At the ML-DD-r²SCANH level, CaNiB₄H₈O₁₂ (space group No. 2) shows a minimum direct energy gap less the fundamental gap with the dielectric-dependent hybrid DD-r²SCANH of 0.041 eV.
According to ML-DD-r²SCANH with spin-orbit coupling, CaTeGa₂As₄ (space group No. 82) has a minimum direct energy gap less the fundamental gap with the dielectric-dependent hybrid DD-r²SCANH of 0.081 eV.
According to ML-DD-r²SCANH, Rb2GaF5 (space group P1) has a minimum direct energy gap less the fundamental gap with the dielectric-dependent hybrid DD-r²SCANH of 0.013 eV.
According to ML-DD-r²SCANH with spin-orbit coupling, CsAgP₂O₆ (space group No. 14) has a minimum direct energy gap less the fundamental gap with the dielectric-dependent hybrid DD-r²SCANH of 0.012 eV.